# Surrogate-model predictions (not first-principles results)

Calculations on orthorhombic Cs5SbO (#71) with ML-r2SCAN meta-GGA yield an elastic stiffness C44 of 5.7 GPa.

With ML-r2SCAN+rVV10, we obtain for triclinic C5H6Cl2Au5 (#2) an elastic stiffness C44 of 10.6 GPa.

With ML-r2SCAN meta-GGA, we obtain for hexagonal Y6Ga2Al (#189) an elastic stiffness C44 of 43.6 GPa.

Calculations on Dy2Ho2Ir3 (R-3m) with ML-r2SCAN meta-GGA yield an elastic stiffness C44 of 51.8 GPa.

With ML-r2SCAN meta-GGA, we obtain for cubic ScAlPd2 (#225) an elastic stiffness C44 of 52.6 GPa.

With ML-r2SCAN meta-GGA, we obtain for BaY5 (Cm) an elastic stiffness C44 of 18.5 GPa.

With ML-r2SCAN meta-GGA, we obtain for YTaNbMn2 (I-4m2) an elastic stiffness C44 of 37.7 GPa.

Calculations on Dy2Ti3Se2N2O (P63/mmc) with ML-r2SCAN meta-GGA yield an elastic stiffness C44 of 105.9 GPa.